Compound  Symmetry  System  Theory  Remark  Result
non-crystalline Hf₃₃Ni₅N₆₂ (at.%)  -  -  ML-DFT-r2SCAN  a learned potential made the glass; the modulus is about 15% above a fully relaxed glass's  Young's modulus 168 GPa
KTaF6  Fm-3m  -  ML-DFT-r2SCAN  -  hole mass 19.0 m_e
Ba12LaZn5Pd2  P-43m  (310) surface  ML-DFT-r2SCAN  -  work function 2.37 eV
Cd2SnSiAs4  I-4  at 300 K  ML-r2SCAN+rVV10  -  isotopically pure lattice thermal conductivity 6.3 W/(m K)
non-crystalline As₃₆Se₆₄ (at.%)  -  -  ML-r2SCAN+D3  a learned potential made the glass  formation energy -0.01 eV/atom
Ti2InC2  Cmmm  -  ML-DFT-r2SCAN  -  plasma frequency 3.99 eV
InₓGa₁₋ₓAs (x = 0.8125)/CdS₁₋ₓTeₓ (x = 0.25) heterostructure, coherently strained to (001)-oriented GaSb  -  -  ML-HSE06 with spin–orbit coupling  this method failed a lab check  hole barrier from the first layer into the second 0.67 eV
Hf2TiNb4C5  P3m1  -  ML-DFT-r2SCAN  -  plasma frequency 3.04 eV
amorphous Si44Y26Sr23Ti7 oxide  -  -  ML-DFT-HSE06  a learned potential made the glass  estimated gap with tail states 4.87 eV
Ni₂Rh₄Zn₂Si  I4/mmm  one nickel and one rhodium atom with their lattice sites swapped, charge: 0  ML-DFT-r2SCAN  -  energy to exchange two nearby atoms -0.08 eV
Cd0.125Mg0.875Se/In0.6875Al0.3125As0.5P0.5 on Al0.5625Ga0.4375Sb(001)  -  -  ML-HSE06 with spin–orbit coupling  this method failed a lab check  electron barrier from the first layer into the second -0.53 eV
TiAl₃/H-terminated diamond(100)  -  -  ML-r2SCAN with HSE06 band edges  this method failed a lab check  electron barrier 4.90 eV